Estimates, from a fitted model

Each compound, then its ML-estimated ε_0
CuI2: 7.9
Rb₅Mn₂H₉: 7.1
PbWTeO₆: 27.5
BaAs₂O₆: 9.5
Cd₀.₇₅Zn₀.₂₅Te: 10.2
Cs₂MgTiO₄: 9.4
Sr4ErB3O10: 10.5
PbTi₀.₄₁Hf₀.₅₉O₃: 291
SrZr(PO₄)₂: 9.9
Ba₂Mg₀.₉Zn₀.₁WO₆: 18.7
CaH₂SO₅: 7.2
CaV₂I₁₂ (P1̄): 6.7
YMgGa₃O₇: 11.1
V₂TlBr₃O₁₃: 11.8
Ba3CuNb2O9: 35.0
Sr₀.₃₁Y₁.₆₉CoO₄: 19.3